Learned estimates of DFT results for possibly hypothetical materials:

Formula & Symmetry & Theory & Maximum harvesting FOM (e$_{31}$,f)²/(ε_0ε_r) [GPa] \\
\hline
Ag$_2$HgSiTeS$_3$ & R3 & ML-r2SCAN+rVV10 and r2SCAN & 3.32 \\
Li$_3$PO$_4$ & Pmn2$_1$ & ML-DFT-r2SCAN & 5.11 \\
HgBeS2 & Pna21 & ML-DFT-r2SCAN & 1.24 \\
InS & P-6m2 & ML-r2SCAN+rVV10 and r2SCAN & 0.34 \\
Li$_2$BaSnTe$_4$ & I-42m & ML-r2SCAN+rVV10 and r2SCAN & 0.52 \\
MgBeSn$_2$As$_4$ & I-4 & ML-r2SCAN+rVV10 and r2SCAN & 0.02 \\
BaNiLuO$_6$ & P-4m2 & ML-r2SCAN+U and HSE06 & 1.86 \\
Y$_3$MgAlSe$_7$ & P6$_3$ & ML-DFT-r2SCAN & 1.04 \\
KSbS$_3$ & P2$_1$ & ML-DFT-r2SCAN & 0.56 \\
ScSi$_2$B$_2$NO$_{11}$ & Cmc2$_1$ & ML-DFT-r2SCAN & 1.56 \\
ordered In$_{0.25}$Al$_{0.75}$Se & P6$_3$mc & ML-r2SCAN+rVV10 and r2SCAN & 0.07 \\
CsHgBr$_3$ & P3$_1$21 & ML-r2SCAN+rVV10 and r2SCAN & 0.18 \\
MgCdS2 & P-4m2 & ML-DFT-r2SCAN & 1.63 \\
GePo$_3$O$_8$ & P3$_2$21 & ML-DFT-r2SCAN & 5.86 \\
AlSb$_3$(PO$_4$)$_6$ & R3 & ML-DFT-r2SCAN & 0.17 \\
PbHgS$_2$ & Pmc2$_1$ & ML-DFT-r2SCAN & 2.02 \\
LiCdP & F-43m & ML-DFT-r2SCAN & 0.10 \\
CdCo$_4$S$_5$ & P3m1 & ML-r2SCAN+rVV10 and r2SCAN & 0.71 \\
InO & P-6m2 & ML-r2SCAN+rVV10 and r2SCAN & 1.99 \\
Na3La(GeO3)3 & Ama2 & ML-r2SCAN and HSE06 & 2.02 \\
Mg2HgTe3 & Cc & ML-r2SCAN+rVV10 and r2SCAN & 0.27 \\
CdZn3Se4 & P-43m & ML-r2SCAN+rVV10 and r2SCAN & 0.07 \\
La$_4$NS$_3$F$_3$ & P6$_3$mc & ML-DFT-r2SCAN & 1.07 \\
ABW-type CsAlSiO$_4$ & - & ML-DFT-r2SCAN & 1.94 \\
IPO$_4$ & I4$_1$md & ML-PBEsol+U & 4.62 \\
MgHgO2 & P3m1 & ML-DFT-r2SCAN & 11.08 \\
SbP$_3$O$_8$ & P1 & ML-r2SCAN+U and HSE06 & 4.25 \\
C$_{12}$H$_{11}$ClO & Cc & ML-DFT-r2SCAN & 0.16 \\
Ba3SrGa2Bi2O10 & P2 & ML-r2SCAN+U and HSE06 & 1.60 \\
KInPuO$_6$ & P312 & ML-DFT-r2SCAN & 1.04 \\
Ba2LaSnBr3O3 & P63mc & ML-r2SCAN+rVV10 and HSE06 & 0.78 \\